A fitted model's guesses for known or invented materials (not simulated directly).

Calculations on Rb3PuRhSBr7 in P3m1 with ML-r²SCAN+rVV10 yield an electron effective mass of 5.0 mₑ.

Calculations on SrBa<sub>3</sub>F<sub>8</sub> in I4/mmm with ML-DD-r²SCANH with spin-orbit coupling yield a predicted E<sub>gap</sub> of 11.24 eV.

With ML-DFT (r2SCAN), we obtain for the (310) surface plane of Al<sub>11</sub>RhBa in C2/m a H adsorption energy (r2SCAN) of -0.32 eV.

Calculations on Au<sub>3</sub>Yb<sub>7</sub> in P6<sub>3</sub>mc with ML-DFT (r2SCAN) yield an E<sub>form</sub> of -0.63 eV per atom.

Calculations on largely disordered MgAu/a-HfO<sub>2</sub>, with 4.5 O/nm² at the interface with ML-DFT (r2SCAN) (remark: a learned potential made the glass) yield an unrelaxed W<sub>sep</sub> of 3.93 J m⁻².

Calculations on TiS/CdZnTe<sub>2</sub>(001) with ML-r²SCAN with HSE06 band edges (remark: this method failed a lab check) yield a Schottky barrier height for electrons of 0.80 eV.

With ML-r²SCAN+U, we obtain for ErNi2O5Sc in P-1, triclinic (remark: 4f levels left out) a predicted E<sub>gap</sub> of 3.38 eV.

Calculations on the Si<sub>0.6875</sub>Ge<sub>0.1875</sub>Sn<sub>0.125</sub>/Si<sub>1−x</sub>Sn<sub>x</sub> (x = 0.03125) heterojunction on Si<sub>0.25</sub>Ge<sub>0.75</sub>(001) with ML-HSE06 + SOC (remark: this method failed a lab check) yield a valence-band edge of Si<sub>0.6875</sub>Ge<sub>0.1875</sub>Sn<sub>0.125</sub> above that of Si<sub>0.96875</sub>Sn<sub>0.03125</sub> of 0.21 eV.

Calculations on the amorphous SiO<sub>2</sub>/HfO<sub>2</sub> interface modified by an oxide layer of 75 at.% Tl and 25 at.% Ga on a cation basis with ML-DFT (r2SCAN) (remark: a learned potential made the glass; this method failed a lab check; the HfO2 is largely crystalline) yield a shift in threshold voltage of -1.036 V.

Calculations on Ni(111) deposited on NaF(001) with ML-r²SCAN+rVV10 with HSE06 band edges yield a Schottky barrier height for electrons of 4.02 eV.

Calculations on the Zn<sub>x</sub>Cd<sub>1−x</sub>S (x = 0.3125)/In<sub>x</sub>Ga<sub>1−x</sub>P (x = 0.4375) heterojunction on Ge(110) with ML-HSE06 + SOC (remark: this method failed a lab check) yield a valence-band edge of Zn<sub>0.3125</sub>Cd<sub>0.6875</sub>S above that of In<sub>0.4375</sub>Ga<sub>0.5625</sub>P of -0.95 eV.

With ML-DFT (r2SCAN), we obtain for La<sub>8</sub>Al<sub>4</sub>Cu<sub>12</sub>SnSb<sub>3</sub>W<sub>12</sub> in Pmmm a bulk modulus of 119 GPa.

Calculations on Mg6HfO8 in Fm-3m with ML-DFT (r2SCAN) yield a static dielectric constant ε<sub>0</sub> of 11.2.

Calculations on Nb3Rh on Si(110), with segregated O with ML-r²SCAN with HSE06 band edges (remark: this method failed a lab check) yield a Schottky barrier height for electrons of 0.46 eV.

With ML-r²SCAN+U, we obtain for V<sub>2</sub>AgO<sub>4</sub> in C2/m an E<sub>form</sub> of -1.99 eV per atom.

With ML-r²SCAN+rVV10, we obtain for Rb2K3NaBr6 in C2/m a predicted E<sub>gap</sub> of 4.91 eV.